Machine-learning estimates, not calculations

Pnma Sb2S3(100) on R-3c LaAlO3(10-14) was studied in ML-predicted r²SCAN+rVV10, where its ideal work of separation (W_sep) equals 0.49 J/m2.
Within ML-predicted r²SCAN+rVV10, a cubic ZrC(100)/body-centered cubic Na(100) junction is found to have an ideal work of separation (W_sep) of 0.8 J/m2.
P-6m2 ZrTe(11-20) on Cmmm Ta5B6(010) was studied in ML-predicted r²SCAN+rVV10, where its ideal work of separation (W_sep) equals 2.54 J/m2.
Within ML-predicted r²SCAN+rVV10, a rhombohedral Y2C(0001)/monoclinic Ba2Bi2O5(100) junction (remark: this method failed a lab check: work of separation) is found to have an ideal work of separation (W_sep) of 3.19 J/m2.
Within ML-predicted r²SCAN+rVV10, a tetragonal Ti4O5(101)/tetragonal TiGa3(101) junction is found to have an ideal work of separation (W_sep) of 2.97 J/m2.
P21/m TaSe3(10-1) on P-3m1 MgCl2(0001) was studied in ML-predicted r²SCAN+rVV10 (remark: this method failed a lab check: work of separation), where its ideal work of separation (W_sep) equals 0.17 J/m2.
Ca(111) in contact with FeSi-structured RhSi(110) was studied in ML-predicted r²SCAN+rVV10 (remark: this method has passed no lab check, and failed one on pairs that react), where its separation work equals 2.56 J/m2.
a tetragonal Pt2Si(112)/cubic Cu3TaSe4(110) junction was studied in ML-predicted r²SCAN+rVV10 (remark: this method failed a lab check: work of separation), where its ideal work of separation (W_sep) equals 1.12 J/m2.
a monoclinic BiSe2(10-1)/hexagonal PrBr3(10-10) junction was studied in ML-predicted r²SCAN+rVV10, where its ideal work of separation (W_sep) equals 0.29 J/m2.
Within ML-predicted r²SCAN+rVV10, a hexagonal Mg(0001)/tetragonal Ca4As2O(001) junction (remark: this method failed a lab check: work of separation) is found to have an ideal work of separation (W_sep) of 0.67 J/m2.
a cubic GaP(111)A/hexagonal Si3N4(0001) junction was studied in ML-predicted r²SCAN+rVV10, where its ideal work of separation (W_sep) equals 2.27 J/m2.
Within ML-predicted r²SCAN+rVV10, Cmc21 MoP2(111) on P63/mmc Hf3Al3C5(0001) is found to have an ideal work of separation (W_sep) of 2.74 J/m2.